crystal  space group  system  theory  remark  result
NiFe$_3$  Pm$\bar{3}$m  -  ML-r2SCAN  -  mean linear thermal expansion at 300 K 11.5 ppm/K
Cd(H2PO4)2·2H2O  P21/c  -  ML-r²SCAN+rVV10  -  predicted band gap 5.28 eV
C$_{16}$H$_{16}$Cl$_2$N$_2$Pt$_3$  P$\bar{1}$  -  ML-HSE06  -  predicted band gap 3.24 eV
K$_3$Ba$_6$Ir$_3$S$_9$O$_{16}$  R3c  -  ML-HSE06, on the structure from r²SCAN  -  electronic permittivity 3.57
Sc$_3$O$_4$  R$\bar{3}$m  -  ML-r²SCAN+rVV10  -  shear modulus 58 GPa
single-layer SnSe in contact with Cu (110)  -  -  ML-r²SCAN+rVV10  -  unrelaxed work of separation 1.56 J/m²
MnGe$_2$Se$_4$ (010) surface  Ama2  -  ML-r2SCAN  -  ionization potential 5.41 eV
Na$_3$La$_2$AlCr$_2$O$_{10}$  P$\bar{1}$  -  ML-r²SCAN+U  without LO-TO splitting  highest zone-center phonon 786 cm-1
glassy Al$_2$O$_3$-P$_2$O$_5$-In$_2$O$_3$ (13 mol% P$_2$O$_5$ and 12 mol% In$_2$O$_3$, balance Al$_2$O$_3$)  -  -  ML-r²SCAN+rVV10  a learned potential made the glass  Young's modulus 132 GPa
Cu (111)/Mg$_2$SiO$_4$ (100) interface  -  -  ML-r²SCAN+rVV10  this method failed a lab check  work of separation 0.89 J/m²
Ca$_2$PSiN$_4$ (001) surface  P$\bar{4}$m2  -  ML-r2SCAN  -  surface energy 1.06 J/m2
AuCuMgSiTe$_4$  Cc  -  ML-r2SCAN  -  static dielectric constant 13.3
amorphous As53Y47 oxide  -  -  ML-r2SCAN  a learned potential made the glass  predicted gap with tail states 3.77 eV
Ba3As4Si2  C2/m  (100) surface  ML-r2SCAN  -  surface energy 0.47 J/m2
LaNiO$_4$ (111) surface  Cmmm  -  ML-r²SCAN+U+rVV10  -  ionization potential 5.67 eV
In10Ga2SbPt3  Ia-3  -  ML-r2SCAN  -  formation energy -0.32 eV/atom